About these data: all values are estimated by a machine-learned model of the named method and are neither calculated nor measured. Some random noise has been added.

Next is a single Pd interstitial directly beside a single Ru interstitial in rhombohedral LaAlO3, where ML-estimated HSE06 puts the neutral binding energy (referenced to the two isolated neutral defects, positive if pairing is favoured) at about 0.6 eV.
In the case of the interface between In(101) and β-YF3-type YF3(111) containing O at 2/3 monolayer coverage (remark: this method failed a lab check: a work of adhesion's change between two substrates), the impurity-modified work of separation from ML-estimated r2SCAN+rVV10 is about 1.18 J/m2.
System: the Al_Si substitutional defect at the Si(110) face beneath a layer of Pt3In (remark: an idealized interface); functional: ML-estimated r2SCAN; interfacial segregation energy (energy at the preferred interface site, taking the semiconductor interior as zero): about -1.6 eV.
System: rutile TiO2 with interstitial Pt sitting right next to Zn at an interstitial site; functional: ML-estimated HSE06; defect binding energy (pair and separate parts all uncharged, positive means bound): -0.41 eV.
Here the interstitial binding energy (relative to the existing neutral cluster and a distant neutral interstitial, positive if bound) for interstitial W held at the N2V complex in Ge is given by ML-estimated HSE06 as 5.0 eV.
With exchange and correlation described by ML-estimated HSE06, the pairing energy (isolated neutral defects minus neutral pair, positive if bound) for SiGe, ordered as zinc blende (the real alloy is random) with Ag at a site normally held by Si sitting right next to the Ga-on-Si substitution is 0.2 eV.
With the ML-estimated HSE06 functional, the pairwise binding energy for Pt substituting for Ge immediately neighbouring interstitial Pt in SiGe, ordered as zinc blende (the real alloy is random) (remark: all defects neutral) works out to 1.56 eV.
System: B occupying one Zr site as a nearest neighbour of one vanadium atom in an interstitial position in monoclinic ZrO2; functional: ML-estimated HSE06; binding energy (cost of moving the two defects far apart, all species neutral): about 5.4 eV.
The value we adopt for the ML-estimated r2SCAN film-substrate work of separation (including relaxation, with the impurity remaining on the surface where it is more stable) of Au(001) bonded to C-ended WC(0001) (tungsten carbide structure) with 6.8e14 atoms/cm² of O in between (remark: not checked against measurements) is 0.4 J/m2.
Note on the W(110)/orthorhombic perovskite-type CaZrO3(001) boundary decorated with H impurities at 1.1e15 cm⁻² (remark: this method failed a lab check: a work of adhesion's change between two substrates): relaxed work of separation with ML-estimated r2SCAN+rVV10 is 1.4 J/m2.
Checked the ML-estimated r2SCAN interface segregation energy (referenced to the dopant inside the semiconductor, negative if the best interface site attracts it) for an extra Zn atom between lattice sites at the Pt2Si (ThH2 type)/Si(110) interface (remark: an idealized interface) and got -1.78 eV.
For a system consisting of As occupying one Si site at the junction of TiSi2 and SiGe(110) (remark: an idealized interface), the ML-estimated r2SCAN best-site segregation energy (interface minus semiconductor interior) is about -1.2 eV.
System: H occupying one O site directly beside a single W atom replacing Al in α-Al2O3; functional: ML-estimated HSE06; neutral-pair binding energy (positive when the pair is more stable than its separate neutral parts): 0.8 eV.
The ML-estimated HSE06 number for the neutral complex binding energy of zinc-blende ZnS with substitutional Be on the Zn site sitting right next to interstitial Ag is about 0.44 eV.
[ML-estimated r2SCAN] The interfacial segregation energy (energy at the preferred interface site, taking the semiconductor interior as zero) for Bi at a site normally held by Si at the interface of Pt7Cu (relaxed from COD 9017665) on SiGe(110) (remark: an idealized interface) is -1.3 eV.
